Approximate values: calculated results with some random noise added.

[approximate r2SCAN (VASP, relaxed)] The dopant segregation energy referenced to the bulk for a-Ti0.50Si0.50/Si (contact sample 7, dopant: Ga_Si, plane 5, site 1, NN: 4 Si) is -0.45 eV.
Question: For phosphorus substituted for silicon at site 5 (next to 1 Ti and 2 Si) in atomic layer 1 of wide sample 5 of an amorphous Ti0.50Si0.50 contact on silicon, what is the dopant segregation energy referenced to the bulk in approximate HSE06 with spin–orbit coupling? Answer: about -1.2 eV.
Within the approximate HSE06 with spin–orbit coupling approximation, the dopant segregation energy referenced to the bulk for the As-doped a-Ti0.50Si0.50/Si contact (wide sample 4, dopant on Si site 1 in the film, next to 2 Ti + 4 Si) takes the value -1.5 eV.
The approximate r2SCAN (VASP, relaxed, k points: 4) data give the dopant segregation energy referenced to the bulk for gallium replacing silicon at site 2 (surrounded by 1 Ti and 4 Si) in atomic plane 2 of sample 7 of an amorphous Ti0.50Si0.50 contact on silicon as -0.23 eV.
Note that the approximate r2SCAN (VASP, relaxed, k points: 4) dopant segregation energy referenced to the bulk for a-Co0.50Si0.50/Si (contact sample 3, dopant: B_Si, plane 4, site 1, NN: 4 Si) is -0.1 eV.
For the dopant segregation energy referenced to the bulk of the phosphorus impurity occupying germanium site 3 in plane 5, surrounded by 3 Ge and 1 Si, at an amorphous Ti0.50(Si,Ge)0.50 contact on Si0.5Ge0.5 (sample 9), approximate HSE06 with spin–orbit coupling yields -0.46 eV.
For the dopant segregation energy referenced to the bulk of P for Si in plane 3 (site 1, with 2 Ge and 2 Si as neighbours) at a contact of amorphous Ti0.50(Si,Ge)0.50 on Si0.5Ge0.5, sample 1, approximate HSE06 (VASP, unrelaxed, k points: 4) yields about -0.65 eV.
This section concerns the As-on-Ge substitutional defect in the amorphous Ti0.62(Si,Ge)0.38 overlayer on Si0.5Ge0.5 (contact sample 2, site 6, neighbouring atoms: 6 Ti and 1 Si), whose dopant segregation energy referenced to the bulk in approximate r2SCAN (VASP, unrelaxed) is about -1.1 eV.
The dopant segregation energy referenced to the bulk that approximate r2SCAN (VASP, unrelaxed, k points: 4) assigns to P_Si at the a-Ni0.50(Si,Ge)0.50/Si0.5Ge0.5 interface (sample 3, plane 4, site 1, coordinated by 4 Si) is -0.48 eV.
Q: What is the approximate r2SCAN (Ansatz, on VASP's structure, k points: 4) dopant segregation energy referenced to the bulk for arsenic replacing silicon at site 2 (surrounded by 1 Co and 4 Si) in atomic plane 2 of sample 1 of an amorphous Co0.50Si0.50 contact on silicon? A: -0.5 eV.
Result for a-Ti0.50Si0.50/Si (contact sample 14, dopant: P_Si, plane 5, site 1, NN: 4 Si), approximate r2SCAN (VASP, relaxed) level, dopant segregation energy referenced to the bulk: about -0.54 eV.
Applied to the S-on-Ge substitutional defect in the amorphous Ti0.50(Si,Ge)0.50 overlayer on Si0.5Ge0.5 (contact sample 10, site 11, neighbouring atoms: 6 Ti and 2 Si), approximate HSE06 with spin–orbit coupling gives the dopant segregation energy referenced to the bulk as about -2.6 eV.
Next is phosphorus replacing silicon at site 1 (surrounded by 1 Ti and 4 Si) in atomic plane 2 of sample 11 of an amorphous Ti0.50Si0.50 contact on silicon, where approximate HSE06 with spin–orbit coupling puts the dopant segregation energy referenced to the bulk at about -0.45 eV.
